Surrogate-model predictions

## α-alumina, Y dopant on an Al site neighboring a Zr dopant on an Al site
ML-predicted HSE results
remark: shallow levels aren't counted
transition level above valence band (+2/+1): 0.13 eV

## monoclinic hafnium oxide, Br dopant on an O site neighboring a Cd dopant on a Hf site
ML-HSE results
binding energy (positive if they attract) (Br_O(+3) + Cd_Hf(0) → Br_O–Cd_Hf(+3)): 1.48 eV

## 4H-silicon carbide, Sc dopant on a Si site neighboring a Sn dopant on a C site
surrogate HSE results
binding energy (positive if they attract) (Sc_Si(-1) + Sn_C(0) → Sc_Si–Sn_C(-1)): 0.02 eV